A fitted model's guesses.

[ML-HSE06] 4M-YSeF(0 1 2) surface, from the bulk band edges: ionisation energy = 6.19 eV
[ML-HSE06 on a learned potential's paths] BaSe (Fm-3m), Se migration by the interstitial mechanism, path: the easiest: migration energy ΔEm = 0.25 eV
[ML-r2SCAN with hybrid band edges] AlLuO3 gate dielectric on SiGe (remark: a learned potential made the glass; this method failed a lab check): band offset CBM(AlLuO3) − CBM(SiGe) = 2.26 eV
[ML-RPBE] BaMnO2(1 1 2) surface (I-42d, tetragonal): E_ads(O) from RPBE = -0.08 eV
[ML-HSE06] Ni2Li2GeO4(0 0 1) surface (P-1, triclinic), from the bulk band edges: ionisation energy = 4.81 eV
[ML-r2SCAN+rVV10] glassy As9Sb21Te70 (at.%) (remark: a learned potential made the glass): energy of formation ΔEf = 0.06 eV/atom
[ML-r2SCAN] crystalline Pt3Mo on amorphous SiO2 (remark: a learned potential made the glass): unrelaxed Wad = 0.98 J/m^2
[ML-r2SCAN+rVV10 with HSE06 band edges] monolayer ZrSe2 on TaSe2 (remark: this method failed a lab check): φBn = 0.64 eV
[ML-r2SCAN+rVV10] two-layer Lu2GeI2 slab (remark: this method failed a lab check): work of separation = 0.239 J/m^2
[ML-HSE06] AlZnSnPN4 (Pmn2_1, orthorhombic), aluminum on the nitrogen site (AlN) (remark: further charges may be stable): (0/1−) CTL above the VBM = 2.05 eV
[ML-r2SCAN] Ba2CuC6N17Cl (P4/mmm, tetragonal): me* = 15.4 m₀
[ML-RPBE] ScPd4Zn3(10-11) surface (R3, rhombohedral): E_ads(H) from RPBE = -0.13 eV